# Learned estimates of DFT results for possibly hypothetical materials (not calculations)

crystal; space group; case; theory; remark; result
Al; P6_3/mmc; Cu at infinite dilution; ML-r²SCAN; -; solution energy E_sol (elemental solute reference) -0.01 eV
rhombohedral RbTmS2(10-11) grown on monoclinic Ta2O5(110); -; -; ML-r2SCAN+rVV10 with HSE06 band edges; 4f levels left out; valence-band edge of the film above that of the substrate 1.77 eV